Q: What does ML-r2SCAN+U+rVV10 give for Rb3NaMnCl6 [R-3c]?
A: The specific heat cv at 298 K is 0.488 J/g·K.

Q: What does ML-DFT (r2SCAN) give for orthorhombic Cu2MgThTe2Se2 [#42]?
A: The specific heat cv at 298 K is 0.242 J/g·K.

Q: What does ML-DFT (r2SCAN) give for hexagonal ScGe3N5 [#194]?
A: The specific heat cv at 298 K is 0.468 J/g·K.

Task: estimate the ML-DFT (r2SCAN) result for tetragonal Ba2AgAsO6 [#87].
Answer: specific heat cv at 298 K 0.371 J/g·K

Task: estimate the ML-DFT (r2SCAN) result for tetragonal CaCu2O2 [#141].
Answer: specific heat cv at 298 K 0.528 J/g·K

Task: estimate the ML-DFT (r2SCAN) result for orthorhombic TiTeF8 [#62].
Answer: specific heat cv at 298 K 0.626 J/g·K

Q: What does ML-r2SCAN+rVV10 give for orthorhombic K3LuAs2 [#72]?
A: The specific heat cv at 298 K is 0.329 J/g·K.

Task: estimate the ML-DFT (r2SCAN) result for BaRh2Ga2 [I4/mmm].
Answer: specific heat cv at 298 K 0.245 J/g·K

Q: What does ML-DFT (r2SCAN) give for MgCr5Se8 [F-43m]?
A: The specific heat cv at 298 K is 0.359 J/g·K.

Task: estimate the ML-r2SCAN+rVV10 result for monoclinic C3H3O3F4 [#15].
Answer: specific heat cv at 298 K 0.98 J/g·K

Task: estimate the ML-r2SCAN+U+rVV10 result for monoclinic Ru2O3(OH)2 [#12].
Answer: specific heat cv at 298 K 0.495 J/g·K

Task: estimate the ML-DFT (r2SCAN) result for orthorhombic VPtSi [#62].
Answer: specific heat cv at 298 K 0.242 J/g·K